Estimates for ideal, clean interfaces

Formula & Theory & Remark & Result \\
\hline
tetragonal TiSb₂ (110) covered by hexagonal Zr (101̄1) & surrogate r2SCAN+rVV10 & - & interface separation energy 3.4 J m⁻² \\
Rh (001)/scheelite-structured SrMoO₄ (001) interface & surrogate r2SCAN+rVV10 & this method failed a lab check: a work of adhesion's change between two substrates & work of interfacial separation per unit area 0.97 J m⁻² \\
P3121 GeO2(10-11) on I-43d Sc4C3(110) & surrogate r2SCAN+rVV10 & - & interface separation energy 3.58 J m⁻² \\
hexagonal La (0001) covered by orthorhombic ZrSi (010) & surrogate r2SCAN+rVV10 & - & interface separation energy 2.37 J m⁻² \\
monoclinic LuTaO₄ (010) covered by hexagonal MoC (101̄0) & surrogate r2SCAN+rVV10 & this method failed a lab check: work of separation & interface separation energy 0.5 J m⁻² \\
cubic ScF₃ (110) covered by cubic MgAu (110) & surrogate r2SCAN+rVV10 & this method failed a lab check: work of separation & interface separation energy 0.71 J m⁻² \\
P4/mmm CoPt(001) on Fm-3m Cu(100) & surrogate r2SCAN+rVV10 & - & interface separation energy 3.6 J m⁻² \\
bcc Cs (110) covered by orthorhombic Pt₂Ge₃ (100) & surrogate r2SCAN+rVV10 & - & interface separation energy 1.09 J m⁻² \\
hexagonal WSe₂ (0001) covered by cubic Mo₃Si (100) & surrogate r2SCAN+rVV10 & this method failed a lab check: work of separation & interface separation energy 0.95 J m⁻² \\
Pt (001)/ZrO₂ (210) (polar orthorhombic hafnia type) interface & surrogate r2SCAN+rVV10 & this method failed a lab check: a work of adhesion's change between two substrates & work of interfacial separation per unit area 1.73 J m⁻² \\
Nb(110) on Ta-ended Ta2N(10−11) (ε-Fe2N structure) & surrogate r2SCAN+rVV10 & this method has passed no lab check, and failed one on pairs that react & work of interfacial separation per unit area 4.48 J m⁻² \\
B₂₇-TiB (001) covered by face-centered cubic Ni (100) & surrogate r2SCAN+rVV10 & - & interface separation energy 4.34 J m⁻² \\
P63/mmc V2GaC(0001) on Fd-3m YPt2(110) & surrogate r2SCAN+rVV10 & - & interface separation energy 4.15 J m⁻² \\
palmierite-type Sr₃V₂O₈ (0001) covered by hexagonal Zn (0001) & surrogate r2SCAN+rVV10 & this method failed a lab check: work of separation & interface separation energy 0.51 J m⁻² \\
cubic Cu₃NbS₄ (110) covered by cubic LaRu₂ (110) & surrogate r2SCAN+rVV10 & this method failed a lab check: work of separation & interface separation energy 2.66 J m⁻² \\
Re (0001)/Ti-terminated Mn5Si3-structured Ti₅Si₃ (101̄1) interface & surrogate r2SCAN+rVV10 & this method has passed no lab check, and failed one on pairs that react & work of interfacial separation per unit area 4.4 J m⁻² \\
trigonal La₂O₂S (0001) covered by rhombohedral NaYS₂ (0001) & surrogate r2SCAN+rVV10 & - & interface separation energy 0.6 J m⁻² \\
monoclinic PrNbO₄ (221̄) covered by fcc Pt (100) & surrogate r2SCAN+rVV10 & this method failed a lab check: work of separation & interface separation energy 1.5 J m⁻² \\
tetragonal SrWO₄ (112) covered by α-Al (100) & surrogate r2SCAN+rVV10 & this method failed a lab check: work of separation & interface separation energy 0.59 J m⁻² \\
trigonal MgO₂H₂ (0001) covered by rhombohedral NdAlO₃ (101̄1) & surrogate r2SCAN+rVV10 & - & interface separation energy 0.84 J m⁻² \\
cubic Yb (111) covered by cubic V₃Si (110) & surrogate r2SCAN+rVV10 & - & interface separation energy 2.62 J m⁻² \\
rhombohedral RbDyO₂ (0001) covered by L21 Co₂MnSn (100) & surrogate r2SCAN+rVV10 & this method failed a lab check: work of separation & interface separation energy 0.51 J m⁻² \\
orthorhombic LaYO₃ (110) covered by orthorhombic PtSi (100) & surrogate r2SCAN+rVV10 & this method failed a lab check: work of separation & interface separation energy 2.17 J m⁻² \\
monoclinic Ga₂O₃ (100) covered by rhombohedral NaInSe₂ (011̄2) & surrogate r2SCAN+rVV10 & - & interface separation energy 0.22 J m⁻² \\
cubic V₃Sb (100) covered by α-Ta (110) & surrogate r2SCAN+rVV10 & - & interface separation energy 4.17 J m⁻² \\
Fm-3m AgBr(110) on P-4m2 InGaP2(112) [zincblende (110)] & surrogate r2SCAN+rVV10 & - & interface separation energy 1.16 J m⁻² \\
cubic BaSe (100) covered by α-W (110) & surrogate r2SCAN+rVV10 & this method failed a lab check: work of separation & interface separation energy 1.14 J m⁻² \\
trigonal SrMg₂As₂ (0001) covered by cubic Nb₃Sn (111) & surrogate r2SCAN+rVV10 & this method failed a lab check: work of separation & interface separation energy 2.18 J m⁻² \\
tetragonal W₅Si₃ (110) covered by cubic Mo₃Si (110) & surrogate r2SCAN+rVV10 & - & interface separation energy 5.35 J m⁻² \\
P-3m1 HfS2(0001) on R-3m Bi2GeTe4(0001) & surrogate r2SCAN+rVV10 & - & interface separation energy 0.22 J m⁻² \\
P42/mnm Bi2MgO6(100) on R-3m KNdTe2(10-14) & surrogate r2SCAN+rVV10 & - & interface separation energy 2.12 J m⁻² \\
orthorhombic PtSi (100) covered by hexagonal Ti₂InN (0001) & surrogate r2SCAN+rVV10 & - & interface separation energy 4.5 J m⁻² \\